ML-r²SCAN predicts that a-Bi25.7Ba17.9O56.4 (remark: a learned potential made the glass) has a static k value of 16.9.
ML-r²SCAN gives a-Hf28Si4.4Sr1.4O66.2 (remark: a learned potential made the glass) a static k value of 16.2.
ML-r²SCAN predicts that a-Si21.5Ge7.8B4.8O65.9 (remark: a learned potential made the glass) has a static k value of 4.10.
ML-r²SCAN gives a-Sn27.9In4.1Si2O66 (remark: a learned potential made the glass) a static k value of 14.3.
ML-r²SCAN predicts that a-Sn26.1B8.7O65.2 (remark: a learned potential made the glass) has a static k value of 12.6.
ML-r²SCAN gives a-SiAsPTe (atomic ratio Si:As:P:Te = 61:13:7:19) (remark: a learned potential made the glass) a static k value of 14.1.
ML-r²SCAN gives a-Ta19.1Sr5.2Hf5.2Al2.9O67.6 (remark: a learned potential made the glass) a static k value of 16.3.
ML-r²SCAN predicts that a-P18.8Sc13.6O67.5 (remark: a learned potential made the glass) has a static k value of 8.3.
ML-r²SCAN gives amorphous Ge47Si9Ag44 (remark: a learned potential made the glass) a static k value of 24.0.
ML-r²SCAN predicts that amorphous Sb54B28P9Zn9 oxide (remark: a learned potential made the glass) has a static k value of 11.5.
ML-r²SCAN gives amorphous Al65Hf31La4 oxide (remark: a learned potential made the glass) a static k value of 12.6.
ML-r²SCAN gives a-GeAsTe (atomic ratio Ge:As:Te = 32:5:63) (remark: a learned potential made the glass) a static k value of 26.9.